# Estimates from a network trained on simulations for materials that may not exist

| crystal | space group | case | theory | remark | result |
|---|---|---|---|---|---|
| monoclinic AuTaO3 | No. 12 | lithium in an interstitial position | an ML model of the study of a defect (r2SCAN, against HSE06's band edges) | further charges may be stable | defect formation energy E_f (E_F at midgap, most favorable chemical potentials) 1.34 eV |
| triclinic C11H7Cl3N2O | No. 2 | oxygen vacancy defect, Δμ at the growth limit of lowest defect ΔH_f | ML-r2SCAN with HSE06 band edges | further charges may be stable | formation energy (E_F = E_g/2) 1.00 eV |
| tetragonal Zn2TeSe | No. 122 | nitrogen incorporated on the selenium sublattice, Δμ at the growth limit of lowest defect ΔH_f | ML-r2SCAN+rVV10 with HSE06 band edges | further charges may be stable | formation energy (E_F = E_g/2) 1.32 eV |
| orthorhombic NiSeO3 | No. 62 | oxygen vacancy defect, Δμ at the growth limit of lowest defect ΔH_f | ML-r2SCAN with HSE06 band edges | further charges may be stable | formation energy (E_F = E_g/2) 1.84 eV |